The numbers that follow are not calculations or measurements: all are machine-learned estimates of what the specified method would give. Some random noise has been added.

In the estimated r2SCAN description of an interstitial vanadium atom at the interface that Ge(001) forms with Yb3Si5 (AlB2 type with ordered vacancies) (remark: an idealized interface), the minimum segregation energy (interface minus semiconductor interior, at the most favourable site) is -1.7 eV.
Modelling the ReSi (relaxed from COD 4124670)/Si(111) heterointerface hosting an extra Pd atom between lattice sites (remark: an idealized interface) with estimated r2SCAN, one finds that the energy of segregation (dopant at the optimal interface site minus dopant in the semiconductor) is -1.68 eV.
System: Sc at an interstitial site located at the Si(110)/TaGe2 boundary (remark: an idealized interface); functional: estimated r2SCAN; interface segregation energy (lowest-energy interface site minus semiconductor bulk site): -3.01 eV.
[estimated r2SCAN] The best-site segregation energy (interface minus semiconductor interior) for an extra Co atom between lattice sites at the junction of HfN and Si(001) (remark: an idealized interface) is about -2.2 eV.
We report the estimated r2SCAN energy of segregation (dopant at the optimal interface site minus dopant in the semiconductor) for an interstitial Sc atom at the buried interface of LaRh2-covered SiGe(001) (remark: an idealized interface) as about -2.0 eV.
Estimated r2SCAN | an interface between NiSb (NiAs type) and SiGe(001) containing the Be_Si substitutional defect (remark: an idealized interface) | bulk-to-interface segregation energy | about -0.7 eV
Our estimated r2SCAN estimate of the interfacial segregation energy (energy at the preferred interface site, taking the semiconductor interior as zero) for Bi on a host lattice site at the LaZn/Si(001) interface (remark: an idealized interface) is -1.97 eV.
Density functional theory with estimated r2SCAN puts the bulk-to-interface transfer energy (dopant energy at the best interface site minus that in the semiconductor) for one Zn atom in place of a host Si atom placed at the Ti-on-Si(110) interface (remark: an idealized interface) at -2.4 eV.
The best-site segregation energy for one Se atom in place of a host Si atom at the interface of Mo (bcc) on SiGe(110) (remark: an idealized interface), according to estimated r2SCAN, is -2.49 eV.
If estimated r2SCAN is used for Mg substituting for Si at the junction of Ta3Au and Si(110) (remark: an idealized interface), the resulting segregation energy (final minus initial energy as the dopant leaves the semiconductor interior for the best interface site) is -2.8 eV.
The segregation energy per dopant atom obtained with estimated r2SCAN for the ReSi/Si(111) interface with interstitial Ti (remark: an idealized interface) is -1.7 eV.
We consider substitutional Te on the Si site at the interface that Si(111) forms with Au3Zn (relaxed from COD 1510522) (remark: an idealized interface), for which the estimated r2SCAN segregation energy per atom (most stable interface position minus a position inside the semiconductor) is -2.0 eV.
The entry for Al substituting for Si at an interface site in the amorphous Al0.5Ca0.5O0.91N0.23/Si3Ge(001) stack (remark: an idealized interface; a learned potential made the glass) records the estimated r2SCAN best-site segregation energy as -0.35 eV.
Checked the estimated r2SCAN interface segregation energy (lowest-energy interface site minus semiconductor bulk site) for interstitial B where WNi4 (relaxed from COD 1523560) meets Si(110) (remark: an idealized interface) and got -3.71 eV.
Result for amorphous Al0.6Si0.4O1.7 on Si(001) with Zn occupying one Si site at the interface (remark: an idealized interface; a learned potential made the glass), estimated r2SCAN level, segregation energy (minimum dopant energy over interface sites minus its energy within the semiconductor): about 0.2 eV.
Note that the estimated r2SCAN interface segregation energy for the TaPt2 (relaxed from COD 1523693)/Si(001) interface with a single P atom replacing Si (remark: an idealized interface) is -0.98 eV.
Estimated segregation energy (final minus initial energy as the dopant leaves the semiconductor interior for the best interface site) for the Co interstitial at the interface of ScPd2Ga (relaxed from COD 1523491) on Ge(001) (remark: an idealized interface) (estimated r2SCAN): -1.9 eV.
